Machine-learning estimates, not calculations

{"compound": "zirconium(0001) deposited on KLaTe2(0001)", "method": "estimated r2SCAN+rVV10", "remark": "this method failed a lab check: work of separation", "work of interfacial separation [J/m2]": 0.47}
{"compound": "Ta3S2(010) deposited on HoHg(100)", "method": "estimated r2SCAN+rVV10", "work of interfacial separation [J/m2]": 2.18}
{"compound": "molybdenum monocarbide (10-10) deposited on rhombohedral indium monoselenide (0001)", "method": "estimated r2SCAN+rVV10", "remark": "this method failed a lab check: work of separation", "work of interfacial separation [J/m2]": 0.31}
{"compound": "Ru7B3(0001) deposited on platinum diselenide (0001)", "method": "estimated r2SCAN+rVV10", "work of interfacial separation [J/m2]": 2.19}
{"compound": "trinickel phosphide (110) deposited on copper(100)", "method": "estimated r2SCAN+rVV10", "work of interfacial separation [J/m2]": 2.82}
{"compound": "trinickel diselenide (10-11) deposited on BaMoO3(100)", "method": "estimated r2SCAN+rVV10", "work of interfacial separation [J/m2]": 1.38}
{"compound": "beryllium selenide (110) deposited on tellurium trioxide (01-12)", "method": "estimated r2SCAN+rVV10", "work of interfacial separation [J/m2]": 1.76}
{"compound": "Pm-3n Mo3Si(110) on R-3m RbDyO2(10-14)", "method": "estimated r2SCAN+rVV10", "remark": "this method failed a lab check: work of separation", "work of interfacial separation [J/m2]": 1.79}
{"compound": "titanium diboride (10-12) deposited on aluminum antimonide (100)", "method": "estimated r2SCAN+rVV10", "remark": "this method failed a lab check: work of separation", "work of interfacial separation [J/m2]": 2.61}
{"compound": "Im-3m Mo(110) on P42/mnm CoF2(110)", "method": "estimated r2SCAN+rVV10", "remark": "this method failed a lab check: work of separation", "work of interfacial separation [J/m2]": 1.38}
{"compound": "hafnium tritelluride (001) deposited on SrTiN2(001)", "method": "estimated r2SCAN+rVV10", "remark": "this method failed a lab check: work of separation", "work of interfacial separation [J/m2]": 0.77}
{"compound": "SrHg(110) deposited on gallium arsenide (100)", "method": "estimated r2SCAN+rVV10", "remark": "this method failed a lab check: work of separation", "work of interfacial separation [J/m2]": 1.53}
{"compound": "Nb2Se(100) deposited on LiTl(110)", "method": "estimated r2SCAN+rVV10", "work of interfacial separation [J/m2]": 1.37}
{"compound": "ThRh3(111) deposited on ruthenium diantimonide (010)", "method": "estimated r2SCAN+rVV10", "remark": "this method failed a lab check: work of separation", "work of interfacial separation [J/m2]": 2.43}
{"compound": "Mg3NF3(100) deposited on cubic copper(I) iodide (100)", "method": "estimated r2SCAN+rVV10", "work of interfacial separation [J/m2]": 0.78}
{"compound": "trigonal silica(01-11) deposited on rubidium hexachloroplatinate (100)", "method": "estimated r2SCAN+rVV10", "work of interfacial separation [J/m2]": 0.2}
{"compound": "lithium phosphide (0001) deposited on silica(001) [P41212]", "method": "estimated r2SCAN+rVV10", "work of interfacial separation [J/m2]": 2.27}
{"compound": "body-centered cubic tungsten(110) deposited on AlGaAs2(112) [zincblende (110)]", "method": "estimated r2SCAN+rVV10", "remark": "this method failed a lab check: work of separation", "work of interfacial separation [J/m2]": 2.85}
{"compound": "YCo5(11-21) deposited on ErMg(111)", "method": "estimated r2SCAN+rVV10", "work of interfacial separation [J/m2]": 3.32}
{"compound": "LuIr2(100) deposited on SrCuAs(10-10)", "method": "estimated r2SCAN+rVV10", "remark": "this method failed a lab check: work of separation", "work of interfacial separation [J/m2]": 2.24}
{"compound": "strontium metatantalate (001) deposited on tin monoxide (001)", "method": "estimated r2SCAN+rVV10", "work of interfacial separation [J/m2]": 0.4}
{"compound": "titanium nitride (001)/Al-terminated titanium aluminum carbide 312 (0001)", "method": "estimated r2SCAN+rVV10", "remark": "this method has passed no lab check, and failed one on pairs that react", "work of separation (WoS) [J/m2]": 1.43}
{"compound": "yttrium chromite (001) deposited on OsAs2(010)", "method": "estimated r2SCAN+rVV10", "work of interfacial separation [J/m2]": 1.58}
{"compound": "Pm-3n W(110) on C2/m NbSb2(10-1)", "method": "estimated r2SCAN+rVV10", "work of interfacial separation [J/m2]": 2.59}
{"compound": "PdHg(101) deposited on hafnium disilicide (010)", "method": "estimated r2SCAN+rVV10", "work of interfacial separation [J/m2]": 2.73}
{"compound": "thallium indium ditelluride (110) deposited on calcium metaborate (001)", "method": "estimated r2SCAN+rVV10", "work of interfacial separation [J/m2]": 0.26}
{"compound": "titanium nitride (100) deposited on VIr3(111)", "method": "estimated r2SCAN+rVV10", "work of interfacial separation [J/m2]": 2.54}
{"compound": "Cmcm CaAg(111) on Fdd2 Ba3P4(100)", "method": "estimated r2SCAN+rVV10", "remark": "this method failed a lab check: work of separation", "work of interfacial separation [J/m2]": 1.2}
{"compound": "NbRu(101) deposited on PtSn(10-11)", "method": "estimated r2SCAN+rVV10", "work of interfacial separation [J/m2]": 3.3}
{"compound": "molybdenum phosphide (10-10) deposited on triiron silicide (100)", "method": "estimated r2SCAN+rVV10", "work of interfacial separation [J/m2]": 4.22}
{"compound": "P63mc MoN(11-20) on Pm-3m PrMg(110)", "method": "estimated r2SCAN+rVV10", "work of interfacial separation [J/m2]": 3.02}
{"compound": "P4/mmm FePd(101) on I4/mmm Pt2Si(112)", "method": "estimated r2SCAN+rVV10", "work of interfacial separation [J/m2]": 3.06}